Estimated by a model fitted to DFT

Within ML-estimated r2SCAN+rVV10, Os (0001) bonded to rutile-type IrO$_2$ (100) (remark: this method has passed no lab check, and failed one on pairs that react) is found to have a work of separation of 3.2 J/m².

In (101) on an In$_6$WO$_{12}$ (0001) substrate was studied in ML-estimated r2SCAN+rVV10 (remark: this method failed a lab check: work of separation), where its work of separation equals 0.8 J/m².

Within ML-estimated r2SCAN+rVV10, CoAl(110) on LaGaO3(100) (orthorhombic perovskite structure) (remark: this method failed a lab check: a work of adhesion's change between two substrates) is found to have a work of separation of 1.7 J/m².

Within ML-estimated r2SCAN+rVV10, Pm-3m YB6(110) on P42/mnm RuIn3(101) (remark: this method failed a lab check: work of separation) is found to have a work of separation of 2.2 J/m².

Within ML-estimated r2SCAN+rVV10, Au (001) bonded to Sn-terminated 211 MAX-type Ti$_2$SnC (0001) (remark: this method has passed no lab check, and failed one on pairs that react) is found to have a work of separation of 2.1 J/m².

Within ML-estimated r2SCAN+rVV10, Pm-3m HfIr3(100) on P6/mmm VB2(10-11) is found to have a work of separation of 4.9 J/m².

Within ML-estimated r2SCAN+rVV10, Pnma SrNbO3(100) on R3m MoS2(0001) (remark: this method failed a lab check: work of separation) is found to have a work of separation of 1.1 J/m².

Within ML-estimated r2SCAN+rVV10, P21/m HfS3(001) on F-43m BeTe(110) is found to have a work of separation of 0.2 J/m².

Within ML-estimated r2SCAN+rVV10, TiB$_2$ (0001) on a ThSiO$_4$ (110) substrate (remark: this method failed a lab check: work of separation) is found to have a work of separation of 2.4 J/m².

Within ML-estimated r2SCAN+rVV10, Pm-3m FeNi3(100) on Pnma Ni2Si(001) is found to have a work of separation of 4.8 J/m².

Within ML-estimated r2SCAN+rVV10, PtGe$_2$ (110) on a RhSi (100) substrate is found to have a work of separation of 1.8 J/m².

CaPtO$_3$ (110) on a MgSc$_2$S$_4$ (110) substrate was studied in ML-estimated r2SCAN+rVV10, where its work of separation equals 2.3 J/m².

NaTmS$_2$ (10$\bar{1}$4) on a CdF$_2$ (110) substrate was studied in ML-estimated r2SCAN+rVV10, where its work of separation equals 1.3 J/m².

CoSn$_2$ (110) on a SrSn (010) substrate was studied in ML-estimated r2SCAN+rVV10, where its work of separation equals 1.3 J/m².

Within ML-estimated r2SCAN+rVV10, HoRh (110) on a RbNdSe$_2$ (10$\bar{1}$4) substrate (remark: this method failed a lab check: work of separation) is found to have a work of separation of 1.1 J/m².

Within ML-estimated r2SCAN+rVV10, CoPt (001) on a NaMgF$_3$ (010) substrate (remark: this method failed a lab check: work of separation) is found to have a work of separation of 0.8 J/m².

Within ML-estimated r2SCAN+rVV10, UO$_3$ (100) on a Ba$_3$In$_2$O$_6$ (001) substrate is found to have a work of separation of 1.4 J/m².

Within ML-estimated r2SCAN+rVV10, HfW$_2$ (100) on an Y$_2$C$_3$ (100) substrate is found to have a work of separation of 3.6 J/m².

Within ML-estimated r2SCAN+rVV10, Pnma SrRuO3(100) on P63/mmc Nb2AlC(0001) is found to have a work of separation of 3.8 J/m².

B$_2$O$_3$ (01$\bar{1}$1) on a TiCoSb (110) substrate was studied in ML-estimated r2SCAN+rVV10, where its work of separation equals 0.5 J/m².

Within ML-estimated r2SCAN+rVV10, hexagonal Co (0001) on a Mg$_2$NF (100) substrate (remark: this method failed a lab check: work of separation) is found to have a work of separation of 1.6 J/m².

Ti$_3$Se$_4$ (10$\bar{1}$0) on a Co$_2$FeSi (111) substrate was studied in ML-estimated r2SCAN+rVV10, where its work of separation equals 2.5 J/m².

In (101) on a VH$_2$ (111) substrate was studied in ML-estimated r2SCAN+rVV10, where its work of separation equals 1.2 J/m².

Within ML-estimated r2SCAN+rVV10, AlSb (110) on a cubic CdSe (110) substrate is found to have a work of separation of 1.3 J/m².